Surrogate-model predictions

{"formula": "SrBiO3 (010) deposited on CdSnAs2 (110)", "xc": "ML-predicted r2SCAN+rVV10", "interfacial work of separation [J/m²]": 1.54}
{"formula": "Cmc21 SrBi2Ta2O9(100) on Fm-3m BaO(100)", "xc": "ML-predicted r2SCAN+rVV10", "interfacial work of separation [J/m²]": 1.33}
{"formula": "YPd3 (111) deposited on FeNi (001)", "xc": "ML-predicted r2SCAN+rVV10", "interfacial work of separation [J/m²]": 3.21}
{"formula": "Li (110) deposited on rock salt-type LiCl (110)", "xc": "ML-predicted r2SCAN+rVV10", "remark": "this method failed a lab check: a work of adhesion's change between two substrates", "interfacial work of separation [J/m²]": 0.54}
{"formula": "VRh3 (100) deposited on Ba3SiO5 (001)", "xc": "ML-predicted r2SCAN+rVV10", "remark": "this method failed a lab check: work of separation", "interfacial work of separation [J/m²]": 1.59}
{"formula": "CuAu(101) on C(0001) (graphite structure)", "xc": "ML-predicted r2SCAN+rVV10", "remark": "this method failed its lab check", "interfacial work of separation [J/m²]": 0.45}
{"formula": "Sn (100) deposited on RbH (110)", "xc": "ML-predicted r2SCAN+rVV10", "remark": "this method failed a lab check: work of separation", "interfacial work of separation [J/m²]": 0.55}
{"formula": "Pnma HfSi(210) on Cmcm ScSi(001)", "xc": "ML-predicted r2SCAN+rVV10", "interfacial work of separation [J/m²]": 2.09}